Learned estimates of DFT results for real and hypothetical materials (not calculations).

ML-r2SCAN predicts that Li2CdTiO4 (space group I-42m, tetragonal) (temperature: 300 K) has a phonon thermal diffusivity of 3.40 mm²/s.